Compound	Symmetry	Case	Functional	Remark	Result
triclinic Be8SiGe3Te12Se4	P1	Te_i defect, at the chemical potential limit most favorable to the defect	ML-r²SCAN+rVV10 with HSE06 band edges	further charges may be stable	formation energy at the VBM for charge state +1 2.74 eV
Ca2MnRh4Si4	Fmmm	-	ML-r²SCAN	-	imaginary part of the dielectric constant due to interband transitions at 1.5 eV 22.9
LaScGa6	P4/mmm	-	ML-r²SCAN	-	elastic stiffness C12 44 GPa
rhombohedral Sr3MnV4Zn3Si4	R-3	-	ML-r²SCAN	-	theoretical density 4.63 g/cm3
tetragonal YLa5Pd6	P4/mmm	-	ML-r²SCAN	-	atomic volume 23.9 A^3/atom
ZnAl5	Cmmm	-	ML-r²SCAN	-	−ε′/ε″ (633 nm) 1.22
Ni(001) on MoSi2(001) (molybdenum disilicide structure)	-	-	ML-r²SCAN+rVV10	this method failed a lab check	work of adhesion (capped at twice the metal surface energy) 4.80 J/m2
orthorhombic Ca5Mg4Ti6Ga12B18	Cmme	-	ML-r²SCAN	-	N(E_F) including spin-orbit coupling 0.221 per eV per atom